1L bismuth oxychloride contacted by tantalum nitride (110) / ML-r2SCAN+rVV10 / unrelaxed work of separation 2.50 J/m²